Estimated by a model fitted to DFT

SiC, K_C bound to a nearest-neighbour C vacancy in charge state +1, 3C / ML-r2SCAN / diffusion barrier: 5.26 eV
α-Al2O3, interstitially diffusing Mn with charge +2 / ML-r2SCAN / hopping barrier for long-range diffusion: 3.51 eV
HfO2 (P21/c), interstitial N atom [+3], monoclinic / ML-predicted r2SCAN / migration barrier: 1.86 eV